{"compound": "NaAlTi3O8", "space_group": "Cm", "system": "Ge substituting for Na (Ge_Na)", "method": "ML-r2SCAN with HSE06 band edges", "remark": "further charges may be stable", "(0/+1) thermodynamic transition level above the valence band edge [eV]": 3.85}
{"compound": "Na(110)/Hf-terminated SrHfO3(101) (orthorhombic perovskite structure) interface", "method": "ML-r2SCAN+rVV10", "remark": "this method failed a lab check", "interfacial cleavage energy [J/m²]": 0.80}
{"compound": "Tb2ScBe11CN9", "space_group": "Cc", "method": "ML-B3LYP", "remark": "without LO-TO splitting", "ω_max(Γ) [1/cm]": 990}
{"compound": "MgEr/ZnTe(110) Schottky junction", "method": "ML-r2SCAN", "interface energy [J/m²]": -1.11}
{"compound": "amorphous Ti49Si47La4 oxynitride with 15% N", "method": "ML-r2SCAN", "remark": "a learned potential made the glass", "energy of formation [eV per atom]": -2.68}
{"compound": "GdY7O12", "space_group": "I2_12_12_1", "method": "ML-r2SCAN", "electronic contribution to the dielectric constant from r2SCAN": 3.78}
{"compound": "Sb14Te3Mo4Ru21", "space_group": "P2/m", "method": "ML-r2SCAN+rVV10", "predicted band gap [eV]": 0.00}
{"compound": "AlGaAs (Al fraction 0.1875)/In0.1875Ga0.8125P0.5Sb0.5 on a (001) InP substrate", "method": "ML-HSE06+SOC", "remark": "this method failed a lab check", "barrier height for holes going from Al0.1875Ga0.8125As to In0.1875Ga0.8125P0.5Sb0.5 [eV]": -0.18}
{"compound": "LuAlP", "space_group": "Immm", "method": "ML-r2SCAN+rVV10", "predicted band gap [eV]": 0.00}
{"compound": "RbGeWO4(AsO4)", "space_group": "P3", "method": "ML-r2SCAN", "electronic contribution to the dielectric constant from r2SCAN": 3.01}
{"compound": "BaCaMgP2", "space_group": "P3m1", "system": "Mg interstitial (Mg_i), in the growth that favours it most", "method": "ML-r2SCAN with HSE06 band edges", "remark": "further charges may be stable", "defect formation energy with EF halfway between the VBM and CBM [eV]": 0.30}
{"compound": "Hf2Ti2Fe2Co5Ge (001) surface", "space_group": "P4/nmm", "method": "ML-r2SCAN", "hydrogen adsorption energy calculated with the r²SCAN functional [eV]": -0.71}
{"compound": "Ba2ZnSb2(010) contacted by Ti3Al(10-10)", "method": "ML-r2SCAN+rVV10 with HSE06 band edges", "remark": "this method failed a lab check", "electron barrier height [eV]": 0.12}
{"compound": "1L-SnSe2 contacted by VSe2", "method": "ML-r2SCAN+rVV10", "unrelaxed work of adhesion [J/m²]": 0.25}
{"compound": "MgBe3Te4", "space_group": "P-43m", "system": "neutral vacancy on the Te sublattice (V_Te), Te-rich", "method": "ML-r2SCAN+rVV10", "E_form [eV]": 4.12}
{"compound": "LiHF2", "space_group": "R-3m", "method": "ML-GW (G₀W₀@HSE06)", "predicted band gap [eV]": 11.26}
{"compound": "TaTiVOs (100) surface", "space_group": "F-43m", "method": "ML-r2SCAN", "surface energy per unit area [J/m²]": 2.93}
{"compound": "Y3Ti3BBrO2", "space_group": "P21/m", "system": "(10-1) surface", "method": "ML-r2SCAN", "hydrogen adsorption energy calculated with the r²SCAN functional [eV]": -1.04}
{"compound": "a-La-Al-Ti-O (cation ratio La:Al:Ti = 60:21:19)", "method": "ML-r2SCAN", "remark": "a learned potential made the glass", "static dielectric constant": 21.6}
{"compound": "Y2TiNi4Ge3", "space_group": "P-4m2", "method": "ML-r2SCAN", "heat of formation [eV per atom]": -0.69}
{"compound": "a-Si-B-Al-O (cation ratio Si:B:Al = 43:35:22)", "method": "ML-r2SCAN+rVV10", "remark": "a learned potential made the glass", "Young's modulus E [GPa]": 55}
{"compound": "ReO3-type ScF3", "system": "Zr substituting for Sc (Zr_Sc)", "method": "ML-r2SCAN with HSE06 band edges", "remark": "further charges may be stable", "(0/+1) thermodynamic transition level above the valence band edge [eV]": 7.49}
{"compound": "GaTiSbO6", "space_group": "Imm2", "system": "antimony–gallium anti-site defect pair, charge: 0", "method": "ML-r2SCAN", "formation energy of a pair of neighbouring anti-site defects [eV]": 0.65}
{"compound": "LiCu4O5", "space_group": "P1", "method": "ML-r2SCAN", "predicted band gap [eV]": 0.04}
{"compound": "Ni24Au5", "space_group": "I4/m", "method": "ML-r2SCAN", "predicted band gap [eV]": 0.00}
{"compound": "a-SiO2/a-HfO2 (oxide layer: 50% Ge + 50% Sr)", "method": "ML-r2SCAN", "remark": "a learned potential made the glass; this method failed a lab check; the HfO2 is largely crystalline", "ΔVT [V]": -0.633}
{"compound": "Ti2In5/AlGaSb2(110) Schottky junction", "method": "ML-r2SCAN", "interface energy [J/m²]": 0.75}
{"compound": "NbRh", "space_group": "R-3m", "system": "(0001) surface", "method": "an ML model of the study of adsorption in HSE06 (starting from r2SCAN's structures)", "adsorption energy E_ads of H at the HSE06 level [eV]": -0.79}
{"compound": "CuAu(101) on Al-ended Ti2AlN(0001) (211 MAX structure)", "method": "ML-r2SCAN+rVV10", "remark": "this method failed a lab check", "interfacial cleavage energy [J/m²]": 3.07}
{"compound": "KMnAlSe2", "space_group": "Imma", "method": "ML-GW (G₀W₀@r2SCAN)", "predicted band gap [eV]": 2.31}
{"compound": "SrCaMnS3", "space_group": "Pnma", "system": "vacancy on the Sr sublattice (V_Sr), in the growth that favours it most", "method": "ML-r2SCAN+rVV10 with HSE06 band edges", "remark": "further charges may be stable", "defect formation energy with EF halfway between the VBM and CBM [eV]": 0.69}
{"compound": "Y3NbO7", "space_group": "P-1", "system": "niobium–yttrium anti-site defect pair, charge: 0", "method": "ML-r2SCAN", "formation energy of a pair of neighbouring anti-site defects [eV]": 1.44}